HoSnBS4 (P21), at 300 K
functional: ML-r²SCAN+rVV10
lattice thermal conductivity without isotope scattering: 0.9 W/mK

Hg4Se3S (P-4m2)
functional: ML-DFT-PBEsol
formation energy: -0.1 eV atom⁻¹

WTe3O12 (P-1), substitutional Fe on the W site, under the most favorable growth conditions for the defect
functional: ML-r²SCAN with HSE06 band edges
remark: further charges may be stable
defect formation energy at mid-gap: 3.2 eV

trigonal La2O3(01-11) on AgIn5Se8(001)
functional: ML-r²SCAN+rVV10 with HSE06 band edges
valence-band edge of the film above that of the substrate: -0.7 eV

amorphous Bi0.62Mg0.35Ta0.03O1.35
functional: ML-r²SCAN+rVV10
remark: a learned potential made the glass
energy of formation: -1.8 eV atom⁻¹

GaHfF7 (P21/c)
functional: ML-DFT-r2SCAN
ε(0): 8

amorphous silicon magnesium oxynitride (Mg/(Si+Mg) = 0.42, N/(N+O) = 0.2)
functional: an ML model of a learned potential
mass density: 2.7 g cm⁻³

LiNbO2(OH)2 (P21), (001) surface
functional: ML-r²SCAN+rVV10
surface energy σ: 0.5 J m⁻²

NiV2S6 (C2/c), (100) surface, from the bulk band edges
functional: ML-r²SCAN+U
IP: 6.2 eV

PbSnO3/KTaO3 heterojunction on a (001) SrSnO3 substrate
functional: an ML model of a dielectric-dependent hybrid with spin–orbit coupling
remark: this method failed a lab check
valence-band edge of the first layer above that of the second layer: 0.5 eV

CaZn7In8Ga8O32 (Fmm2)
functional: ML-r²SCANh
estimated band gap: 2.6 eV

Sr4S3Se (R3m)
functional: ML-r²SCAN+rVV10
mh*: 2.0 m_e

BiCoO3 (C2/c), T/K = 300
functional: ML-r²SCAN+U
lattice thermal conductivity without isotope scattering: 2.3 W/mK

InAlAs (In fraction 0.75)/Hg0.4375Mg0.5625Se0.8125Te0.1875 heterojunction on a (001) In0.75Al0.25As substrate
functional: ML-HSE06 with spin–orbit coupling
remark: this method failed a lab check
conduction-band edge of the second layer above that of the first layer: 0.0 eV

Sn3GaTe4 (R3m)
functional: ML-r²SCAN+rVV10
bulk modulus K: 35 GPa

SnS2(0001) on a Bi2Te3(0001) substrate
functional: ML-r²SCAN+rVV10
remark: this method failed a lab check
ideal work of separation (W_sep): 0.2 J m⁻²

La0.5Bi0.5ScO3/AgTaO3 heterojunction on a (001) NdGaO3 substrate
functional: an ML model of a dielectric-dependent hybrid with spin–orbit coupling
remark: this method failed a lab check
conduction-band edge of the second layer above that of the first layer: -0.8 eV

NbIr3 on ZnO(0001)
functional: ML-DFT-r2SCAN
interface energy: 1.3 J m⁻²

amorphous Al59P41 oxide
functional: ML-r²SCAN+rVV10
remark: a learned potential made the glass
energy of formation: -2.9 eV atom⁻¹

SrCu8Si7SnMo7 (Imm2)
functional: ML-DFT-r2SCAN
shear elastic modulus: 87 GPa

FeAs2(010) on CdP2(010)
functional: ML-r²SCAN+rVV10 with HSE06 band edges
valence-band edge of the film above that of the substrate: -0.1 eV

K impurity in Pt at T = 500 K
functional: ML-DFT-r2SCAN
ΔG_seg at grain boundaries: -1.3 eV

Ca2MnB10 (Pbam)
functional: ML-DFT-r2SCAN
plasma frequency ωp: 1.2 eV

Zn3Mo2O9 (P21/m), (100) surface, from the bulk band edges
functional: ML-DFT-r2SCAN
IP: 7.3 eV